crystal, symmetry, method, electron effective mass [electron masses]
CaCl₆Mn₂, "C2/m, No. 12", ML-r2SCAN+U+rVV10, 2.34
Cd₄KO₆Rb₃, "P2₁/c, No. 14", ML-r²SCAN, 0.31
As₂F₁₂Se₆V₂, "P1̄, No. 2", ML-r2SCAN+rVV10, 4.1
Fe₃NiO₆, "P1̄, No. 2", ML-r2SCAN+U, 2.62